A fitted model's guesses.

Pt₂PdCl₅ [P2₁/c], (102̄) surface plane by an ML model of the study of adsorption in HSE06+D4 (starting from r²SCAN's structures) -> adsorption energy E_ads of OH calculated using HSE06 with the D4 dispersion correction 1.2 eV
Nb₈InN₄ [C2/m] by ML-r2SCAN meta-GGA -> bulk resistivity at room temperature 84 μΩ cm